Task: estimate the ML-r2SCAN+U result for BrNbO₂ (0001) (space group R3̄m).
Answer: tensile surface stress averaged over directions 0.03 N/m

Task: estimate the ML-r²SCAN result for ZnSr₂Sb₂ (011) (space group Ibam).
Answer: tensile surface stress averaged over directions 0.28 N/m

Q: What does ML-r²SCAN give for the (10-1) surface of YAgSn2Se4 (space group P2/m)?
A: The tensile surface stress averaged over directions is 0.19 N/m.

Q: What does ML-r²SCAN give for the (100) surface of TbGaO4 (space group I41/amd)?
A: The tensile surface stress averaged over directions is 1.43 N/m.

Task: estimate the ML-r²SCAN result for K₂CdN₁₂ (131) (space group C2/m).
Answer: tensile surface stress averaged over directions 0.03 N/m

Task: estimate the ML-r²SCAN result for AcGa₃O₆ (101̄4) (space group R3̄).
Answer: tensile surface stress averaged over directions 1.52 N/m

Task: estimate the ML-r2SCAN+U result for SnMg₆O₈ (110) (space group Fm3̄m).
Answer: tensile surface stress averaged over directions -0.01 N/m

Q: What does ML-r²SCAN give for the (100) surface of Ti4CAu3 (space group P2/c)?
A: The tensile surface stress averaged over directions is 1.31 N/m.

Task: estimate the ML-r2SCAN+rVV10 result for Ba₃CaN (112̄0) (space group P6₃/mmc).
Answer: tensile surface stress averaged over directions 0.11 N/m

Q: What does ML-r²SCAN give for InPt₂Hf (110) (space group Fm3̄m)?
A: The tensile surface stress averaged over directions is 3.28 N/m.

Q: What does ML-r²SCAN give for Zr₁₅Nb₅Sr₃ (110) (space group P4/mbm)?
A: The tensile surface stress averaged over directions is 1.03 N/m.

Q: What does ML-r²SCAN give for Sr₇P₄ (010) (space group C2/m)?
A: The tensile surface stress averaged over directions is 0.45 N/m.

Q: What does ML-r2SCAN+rVV10 give for HfBa₂Se₄ (130) (space group P2₁/m)?
A: The tensile surface stress averaged over directions is 0.19 N/m.

Task: estimate the ML-r2SCAN+U result for the (001) surface of CuTeF6 (space group P-1).
Answer: tensile surface stress averaged over directions 0.21 N/m

Task: estimate the ML-r²SCAN result for the (010) surface of Y2SiO4(CN2) (space group P-1).
Answer: tensile surface stress averaged over directions 1.88 N/m

Q: What does ML-r²SCAN give for beta-Ca (110)?
A: The tensile surface stress averaged over directions is 0.16 N/m.

Task: estimate the ML-r²SCAN result for Co₅CuS₈ (100) (space group F4̄3m).
Answer: tensile surface stress averaged over directions -0.21 N/m

Q: What does ML-r²SCAN give for Pt₄NiMn₃ (112) (space group Pmmm)?
A: The tensile surface stress averaged over directions is 2.00 N/m.

Q: What does ML-r²SCAN give for IrRuY (110) (space group Imma)?
A: The tensile surface stress averaged over directions is 2.25 N/m.

Q: What does ML-r2SCAN+rVV10 give for Hg₂In₂Zr₃Cs₂Te₇ (101) (space group I4mm)?
A: The tensile surface stress averaged over directions is 0.32 N/m.

Q: What does ML-r²SCAN give for ordered Mg₀.₅Zn₀.₅S (102) (space group I4̄2d)?
A: The tensile surface stress averaged over directions is 0.10 N/m.

Q: What does ML-r²SCAN give for Co₃Zr₄HfSi₃ (001) (space group P4/mcc)?
A: The tensile surface stress averaged over directions is 1.64 N/m.

Task: estimate the ML-r²SCAN result for HfSi₃ (114) (space group I4/mmm).
Answer: tensile surface stress averaged over directions 2.03 N/m

Task: estimate the ML-r²SCAN result for Al₅RhSc (110) (space group P4/mmm).
Answer: tensile surface stress averaged over directions 1.54 N/m

Task: estimate the ML-r²SCAN result for the (011) surface of SrCsZn (space group Imma).
Answer: tensile surface stress averaged over directions 0.20 N/m

Q: What does ML-r²SCAN give for Be₄Rh₅ (0001) (space group P6₃/mmc)?
A: The tensile surface stress averaged over directions is 1.96 N/m.

Q: What does ML-r²SCAN give for LaRbTe₂O₈ (001) (space group P1̄)?
A: The tensile surface stress averaged over directions is 0.07 N/m.

Q: What does ML-r²SCAN give for Co₂CaN₂ (103) (space group I4/mmm)?
A: The tensile surface stress averaged over directions is 1.00 N/m.

Task: estimate the ML-r²SCAN result for the (110) surface of CoN (space group F-43m).
Answer: tensile surface stress averaged over directions 1.38 N/m

Task: estimate the ML-r2SCAN+rVV10 result for ULi₂Rb₂S₄ (121) (space group Pcca).
Answer: tensile surface stress averaged over directions 0.16 N/m

Task: estimate the ML-r2SCAN+U result for CoSrSi₂O₆ (111̄) (space group C2/c).
Answer: tensile surface stress averaged over directions 0.53 N/m

Q: What does ML-r2SCAN+rVV10 give for Ga₄VCu₃ (100) (space group P4̄3m)?
A: The tensile surface stress averaged over directions is 1.51 N/m.